Output of a DFT surrogate for real and hypothetical materials.

When the (001) facet of Ba2MgSiNi2 (space group #2) is calculated with an ML model of the study of adsorption in HSE06+D4 (starting from r²SCAN's structures), the E_ads of CO (HSE06+D4) is -1.4 eV.
We ran ML-DFT (r2SCAN) on In and Cs on each other's sites in SrIn4Cs8 (space group I4/mmm) (charge: 0) and found that its antisite pair formation energy (nearby sites) is 1.0 eV.
We ran ML-hybrid DFT (HSE06) on Nb11Mo6WO48 (space group #1) and found that its predicted E_gap is 0.6 eV.
When Na16Ca3MgO4 (space group Cmm2) is calculated with ML-DFT (r2SCAN), the shear modulus μ is 7 GPa.
We ran ML-DFT (r2SCAN) on Y7In2FeAu3C (space group #139) and found that its enthalpy of formation is -0.6 eV/atom.
We ran ML-r²SCAN+rVV10 with HSE06 band edges on Rh(111) deposited on CaZrO3(001) and found that its Φ_Bn is 2.3 eV.
When InP(110) [F-43m] on top of ScPO4(100) [I4_1/amd] is calculated with ML-r²SCAN+rVV10 (remark: this method failed a lab check), the ideal work of separation is 0.6 J m-2.
When a film of ScRh on AlP(110) is calculated with ML-DFT (r2SCAN), the energy per unit interface area is 0.6 J m-2.
When Zn0.3125Cd0.6875Se/Al0.25Ga0.75As0.3125Sb0.6875 on AlAs0.375Sb0.625(001) is calculated with ML-HSE06 + SOC (remark: this method failed a lab check), the electron barrier from Zn0.3125Cd0.6875Se into Al0.25Ga0.75As0.3125Sb0.6875 is 0.6 eV.
When amorphous Si12Ga10S78 is calculated with ML-hybrid DFT (HSE06) (remark: a learned potential made the glass), the predicted electronic gap not counting tail states is 2.8 eV.
When Au(111) [Fm-3m] on top of KF(100) [Fm-3m] is calculated with ML-r²SCAN+rVV10 with HSE06 band edges (remark: this method failed a lab check), the Φ_Bn is 4.8 eV.
When amorphous Ti46Ba33Zr13Lu8 oxide is calculated with ML-r²SCAN+rVV10 (remark: a learned potential made the glass), the formation energy per atom (E_form) is -3.4 eV/atom.
When P-6c2 BaTiSi3O9(0001) on Cmcm NaAlF4(010) is calculated with ML-r²SCAN+rVV10 (remark: this method failed a lab check), the ideal work of separation is 0.7 J m-2.
When Pd(111) on NbSi2(0001) (C40 structure) is calculated with ML-r²SCAN+rVV10 (remark: this method failed a lab check), the ideal work of separation is 4.8 J m-2.
When Hf2Ti3Sb2 (space group #8) is calculated with ML-DFT (r2SCAN), the enthalpy of formation is -0.4 eV/atom.
When a Ge-on-Sn antisite (Ge_Sn) in SnGeO4 (space group #65) (in the growth that favours it most) is calculated with ML-r²SCAN with HSE06 band edges (remark: further charges may be stable), the energy of defect formation with the Fermi level at the gap centre is -0.1 eV.
We ran ML-r²SCAN+rVV10 with HSE06 band edges on V on Sc's site in ScAsS3 (space group Pnma) (remark: further charges may be stable) and found that its ε(+/0) − E_v is 0.4 eV.
When ZrTe5(010) [Cmcm] on top of Mo(110) [Im-3m] is calculated with ML-r²SCAN+rVV10 (remark: this method failed a lab check), the ideal work of separation is 1.7 J m-2.
We ran ML-DFT (r2SCAN) on the (110) facet of Pb5YO6 (space group #12) and found that its E_surf is 0.2 J m-2.
We ran ML-r²SCAN+rVV10 on SrMg2Sb2 (space group #164) (at 300 K) and found that its lattice thermal conductivity κ_l in the absence of isotopic disorder is 8 W m-1 K-1.
When TbHoIn2O6 (space group #26) is calculated with ML-hybrid DFT (HSE06) (remark: 4f levels left out), the predicted E_gap is 4.2 eV.
We ran ML-DFT (r2SCAN) on Sm2Ir6P3 (space group #141) and found that its enthalpy of formation is -1.0 eV/atom.
We ran ML-DFT (r2SCAN) on LiRhIn2 (space group #164) and found that its enthalpy of formation is -0.4 eV/atom.
When HfZr4ScMn2B4 (space group #47) is calculated with ML-DFT (r2SCAN), the shear modulus μ is 89 GPa.
When huntite-type HoAl3(BO3)4 is calculated with ML-DFT (r2SCAN), the enthalpy of formation is -3.1 eV/atom.
We ran ML-r²SCAN+rVV10 with HSE06 band edges on Pd(111) deposited on corundum-structured Al2O3(0001) and found that its Φ_Bn is 5.8 eV.
We ran ML-r²SCAN+rVV10 on the (0001) surface of ScHfSb2 (space group R-3m) and found that its vacuum work function is 3.1 eV.
We ran ML-r²SCAN on a learned potential's paths on Zn vacancy (V_Zn) diffusion in LaZn2NiPtAu (space group #8) (path: the easiest) and found that its diffusion energy barrier is 0.9 eV.
When P6/mmm AlB2(10-12) on P63/mmc GaS(0001) is calculated with ML-r²SCAN+rVV10 with HSE06 band edges (remark: this method failed a lab check), the Φ_Bn is 0.4 eV.
When Cr9Co3Ge3Pt (space group #44) is calculated with ML-DFT (r2SCAN), the plasma energy is 1.7 eV.
When In0.25Ga0.75As/InP on GaAs(001) is calculated with ML-HSE06 + SOC (remark: this method failed a lab check), the electron barrier from In0.25Ga0.75As into InP is 0.1 eV.
We ran ML-DFT (r2SCAN) on Zr2GaCo16Ni13Pt9 (space group #65) and found that its plasma energy is 3.7 eV.